| Crystal | Method | Remark | ΔEc (second layer relative to the first layer) [eV] |
|---|---|---|---|
| interface of Hg0.125Mg0.875S0.75Te0.25 with In0.3125Al0.6875As grown on AlAs0.75Sb0.25(001) | ML-HSE06 + SOC | this method failed a lab check | 0.3 |
| interface of GaSb with AlAs0.1875Sb0.8125 grown on GaAs0.125Sb0.875(001) | ML-HSE06 + SOC | this method failed a lab check | 0.3 |
| interface of CdS0.3125Te0.6875 with GaAs0.5625P0.4375 grown on InP(001) | ML-HSE06 + SOC | this method failed a lab check | 0.1 |
| interface of Cd0.25Zn0.75O with Al0.8125Ga0.1875N grown on GaN(0001) | ML-HSE06 + SOC | this method failed a lab check | 1.7 |
| interface of Al0.625Ga0.375P with Al0.8125Ga0.1875As grown on GaP(001) | ML-HSE06 + SOC | this method failed a lab check | 0.0 |
| GaAs/In0.875Al0.125As0.875Sb0.125 on AlSb(001) | ML-HSE06 + SOC | this method failed a lab check | 0.0 |
| interface of In0.125Ga0.875As0.8125P0.1875 with AlP0.625Sb0.375 grown on GaAs(001) | ML-HSE06 + SOC | this method failed a lab check | 0.0 |
| interface of GaP with In0.4375Ga0.5625As grown on In0.5625Al0.4375Sb(001) | ML-HSE06 + SOC | this method failed a lab check | -0.1 |
| interface of Al0.125Ga0.875P with In0.6875Ga0.3125P grown on GaP(001) | ML-HSE06 + SOC | this method failed a lab check | -0.2 |
| interface of Si0.5Ge0.5 with Si0.15625Ge0.84375 grown on Si(001) | ML-HSE06 + SOC | this method failed a lab check | 0.1 |
| interface of Si0.6875Ge0.3125 with Si0.75Ge0.25 grown on GaAs(001) | ML-HSE06 + SOC | this method failed a lab check | -0.1 |
| interface of In0.25Al0.375Ga0.375As with In0.5Ga0.5As0.6875P0.3125 grown on InP(001) | ML-HSE06 + SOC | this method failed a lab check | -0.3 |
| interface of InAs with Al0.5Ga0.5As0.875Sb0.125 grown on In0.6875Al0.3125As(110) | ML-HSE06 + SOC | this method failed a lab check | 0.6 |
| interface of In0.25Ga0.75As0.625Sb0.375 with Al0.0625Ga0.9375Sb grown on InP(001) | ML-HSE06 + SOC | this method failed a lab check | 0.6 |
| interface of In0.8125Ga0.1875As0.5P0.5 with In0.5Al0.375Ga0.125As grown on GaAs(001) | ML-HSE06 + SOC | this method failed a lab check | 0.3 |
| interface of In0.1875Ga0.8125N with Mg0.375Zn0.625O grown on ZnO(10−10) | ML-HSE06 + SOC | this method failed a lab check | 0.6 |
| Al0.1875Ga0.8125N/In0.125Al0.75Ga0.125N on AlN(0001) | ML-HSE06 + SOC | this method failed a lab check | 0.2 |
| interface of In0.5625Al0.1875Ga0.25As with Cd0.3125Mg0.6875S grown on InP(110) | ML-HSE06 + SOC | this method failed a lab check | 0.4 |
| interface of In0.25Ga0.75P with GaAs0.1875P0.8125 grown on Ge(110) | ML-HSE06 + SOC | this method failed a lab check | -0.1 |
| Hg0.3125Mg0.6875S/In0.8125Ga0.1875As0.5P0.5 on GaAs(001) | ML-HSE06 + SOC | this method failed a lab check | -0.1 |
| GaAs0.6875Sb0.3125/AlSb on ZnS0.3125Te0.6875(001) | ML-HSE06 + SOC | this method failed a lab check | 0.5 |
| Al0.75Ga0.25As0.75Sb0.25/In0.4375Ga0.5625As on GaAs(110) | ML-HSE06 + SOC | this method failed a lab check | -0.4 |
| GaAs0.125Sb0.875/In0.5Ga0.5As0.5Sb0.5 on InP(001) | ML-HSE06 + SOC | this method failed a lab check | -0.5 |
| interface of In0.25Al0.75Sb with Al0.6875Ga0.3125As0.625Sb0.375 grown on AlAs0.75Sb0.25(001) | ML-HSE06 + SOC | this method failed a lab check | 0.3 |
| interface of GaSb with In0.8125Al0.1875As grown on InAs(110) | ML-HSE06 + SOC | this method failed a lab check | -0.8 |
| interface of Si0.25Ge0.75 with In0.1875Al0.375Ga0.4375Sb grown on AlAs(001) | ML-HSE06 + SOC | this method failed a lab check | 0.0 |
| interface of CdTe with Zn0.1875Cd0.8125Te grown on CdSe0.5Te0.5(110) | ML-HSE06 + SOC | this method failed a lab check | 0.0 |
| interface of Hg0.5Zn0.375Mg0.125S with Zn0.5Cd0.5Se0.5625Te0.4375 grown on GaP(001) | ML-HSE06 + SOC | this method failed a lab check | 0.5 |
| interface of In0.625Al0.25Ga0.125As with AlAs0.8125Sb0.1875 grown on GaAs(110) | ML-HSE06 + SOC | this method failed a lab check | 0.2 |
| interface of InAs with Al0.625Ga0.375As0.625Sb0.375 grown on InP(001) | ML-HSE06 + SOC | this method failed a lab check | 1.1 |
| AlAs0.0625Sb0.9375/In0.125Al0.875Sb on Al0.0625Ga0.9375Sb(001) | ML-HSE06 + SOC | this method failed a lab check | 0.0 |
| Al0.75Ga0.25Sb/GaSb on ZnTe(110) | ML-HSE06 + SOC | this method failed a lab check | -0.3 |